ML estimates for materials that may not exist.

[ML-r2SCAN+rVV10 shifted to the HSE06 gap] GdO26Te10Y3 in P-1: direct absorption onset at α = 10 μm⁻¹ = 5.0 eV
[ML-DFT-r2SCAN] vanadium dodecaberyllide (VBe12) in I4/mmm: absorptive part of the interband relative permittivity at 5 eV = 12
[ML-DFT-r2SCAN] C2LiSiTbV4 in P-1: ρ·λ = 24 ×10⁻¹⁶ Ω m²
[ML-DFT-r2SCAN] Ac5Ba2Ga5 in Amm2: absorptive part of the interband relative permittivity at 0.75 eV = 37
[ML-DFT-r2SCAN] Ir8Ni2Pd in Pm-3m: total magnetic moment per atom = 0.00 μB per atom
[ML-DFT-r2SCAN] Ca2MgPt2In3 in Cm: plasmonic figure of merit −ε′/ε″ at 633 nm = 0.3
[ML-DFT-r2SCAN] Ca3Pb4Pd7 in C2/m: minimum unscreened plasma energy over polarizations = 2.8 eV
[ML-r2SCAN+rVV10 shifted to the HSE06 gap] CeRbTe2 in R-3m: n⊥c (λ = 589 nm) = 2.4